Surrogate-model predictions

Hf5Te4(110)/cubic germanium telluride (100) by surrogate r2SCAN+rVV10 (remark: this method failed a lab check: work of separation) => interface separation energy 0.77 J/m²
Pa-3 PdAs2(110) on Im-3 IrAs3(110) by surrogate r2SCAN+rVV10 (remark: this method failed a lab check: work of separation) => interface separation energy 1.77 J/m²